# Properties predicted by machine learning for known or invented materials

With ML-r2SCAN, we obtain for a neutral silicon vacancy defect in Ba₂PdAl₂Si₃S₁₂ (#140) (Si-rich limit) an E_form of 4.6 eV.
With ML-r2SCAN, we obtain for a neutral Si vacancy in Pd6SiSe2 (P-62m) (Si-rich) an E_form of 2.3 eV.
With ML-r2SCAN, we obtain for a neutral yttrium vacancy defect in Y₃BiO₇ (#2) (Y-rich limit) an E_form of 13.0 eV.
Calculations on a neutral oxygen vacancy defect in C₈H₁₀N₆O₂ (#14) (O-rich limit) with ML-r2SCAN+rVV10 yield an E_form of 3.2 eV.
Calculations on a neutral aluminum vacancy defect in Al₁₆O₂₃ (#5) (Al-rich limit) with ML-r2SCAN yield an E_form of 2.9 eV.
Calculations on a neutral tellurium vacancy defect in YBiTe₃ (#166) (Te-rich limit) with ML-r2SCAN+rVV10 yield an E_form of 2.2 eV.
Calculations on a neutral calcium vacancy defect in Ca₄Nb₂O₉ (#165) (Ca-rich limit) with ML-r2SCAN yield an E_form of 9.5 eV.
With ML-r2SCAN, we obtain for a neutral N vacancy in Mg3Ta17AsN32 (P-1) (N-rich) an E_form of 0.4 eV.
With ML-r2SCAN, we obtain for a neutral calcium vacancy defect in Ca₄PdO₆ (#167) (Ca-rich limit) an E_form of 8.2 eV.
Calculations on a neutral gallium vacancy defect in Mn₂AlGa₂CoPd₆ (#164) (Ga-rich limit) with ML-r2SCAN yield an E_form of 2.1 eV.
Calculations on a neutral tellurium vacancy defect in CsRbPdTeO₅ (#11) (Te-rich limit) with ML-r2SCAN yield an E_form of 6.5 eV.
Calculations on a neutral oxygen vacancy defect in Ru₂Pb₂Br₄O₁₇ (#7) (O-rich limit) with ML-r2SCAN yield an E_form of 0.5 eV.
Calculations on a neutral oxygen vacancy defect in InGa₃Nb₁₂O₃₆ (#8) (O-rich limit) with ML-r2SCAN yield an E_form of 3.7 eV.
Calculations on a neutral nitrogen vacancy defect in LaZr₂Nb₂CrN₆ (#65) (N-rich limit) with ML-r2SCAN yield an E_form of 2.1 eV.
Calculations on a neutral calcium vacancy defect in CaAg₂Sn₃ (#191) (Ca-rich limit) with ML-PBEsol yield an E_form of 2.1 eV.
With ML-r2SCAN, we obtain for a neutral hydrogen vacancy defect in Ir₅ZnIn₂H₂ (#127) (H-rich limit) an E_form of 0.3 eV.